Machine-learning estimates, not calculations

{"compound": "α-quartz SiO2", "space_group": "P3221", "system": "As on Si's site next to Sc on Si's site", "method": "surrogate HSE", "remark": "shallow levels aren't counted", "E_c − ε(1+/0) [eV]": 7.22}
{"compound": "θ-Al₂O₃", "space_group": "C2/m", "system": "silver–lanthanum defect pair (AgAl–LaAl)", "method": "ML-HSE", "pair binding energy (Ag_Al¹⁺ + La_Al¹⁺ -> (Ag_Al-La_Al)²⁺, positive means attraction) [eV]": 0.46}
{"compound": "beta-Ga₂O₃", "system": "carbon–zirconium defect pair (CGa–ZrGa)", "method": "ML-HSE", "remark": "shallow levels aren't counted", "E_c − ε(3+/2+) [eV]": 4.08}
{"compound": "zinc-blende SiGe", "system": "carbon–carbon defect pair (C_Si–Cᵢ), ordered mixed crystal", "method": "surrogate HSE", "pair binding energy (n-type limit, E_F = E_c, positive means attraction) [eV]": 1.24}